# ML estimates (not simulated directly)

When HfMg15Mn5Fe2 (space group C2/m) is calculated with ML-r²SCAN, the unscreened Drude plasma frequency ħω_p is 2.67 eV.

We ran ML-r2SCAN+rVV10 on LaYPSe (space group R3m) and found that its unscreened Drude plasma frequency ħω_p is 4.26 eV.

We ran ML-r²SCAN on Sr$_{5}$MgCu$_{2}$ (space group No. 71) and found that its unscreened Drude plasma frequency ħω_p is 2.59 eV.

When Ni$_{5}$Ba$_{2}$Sb (space group No. 139) is calculated with ML-r²SCAN, the unscreened Drude plasma frequency ħω_p is 2.71 eV.

We ran ML-r2SCAN+rVV10 on Eu$_{6}$As$_{3}$SeS$_{2}$ (space group No. 12) and found that its unscreened Drude plasma frequency ħω_p is 1.38 eV.

We ran ML-r²SCAN on Ca$_{4}$Si$_{27}$Ag$_{8}$Sn$_{9}$ (space group No. 2) and found that its unscreened Drude plasma frequency ħω_p is 1.88 eV.

We ran ML-r2SCAN+rVV10 on La$_{5}$BiSb$_{4}$ (space group No. 71) and found that its unscreened Drude plasma frequency ħω_p is 1.28 eV.

We ran ML-r²SCAN on Ca$_{2}$AgIn$_{5}$ (space group No. 63) and found that its unscreened Drude plasma frequency ħω_p is 3.70 eV.

When TaFe$_{3}$Ni$_{10}$Sb$_{5}$ (space group No. 183) is calculated with ML-r²SCAN, the unscreened Drude plasma frequency ħω_p is 2.17 eV.

When In$_{3}$AuAl$_{3}$Sn$_{2}$ (space group No. 189) is calculated with ML-r²SCAN, the unscreened Drude plasma frequency ħω_p is 6.65 eV.

We ran ML-r²SCAN on ScCoRuRh (space group No. 47) and found that its unscreened Drude plasma frequency ħω_p is 4.68 eV.

When Ti$_{28}$FeIr$_{7}$Pd$_{21}$ (space group No. 1) is calculated with ML-r²SCAN, the unscreened Drude plasma frequency ħω_p is 2.37 eV.